ML-r2SCAN gives a-SrO-Al2O3-SiO2 (24.7 mol% SiO2 and 23.5 mol% Al2O3, balance SrO) (remark: a learned potential made the glass) a formation energy of -3.19 eV per atom.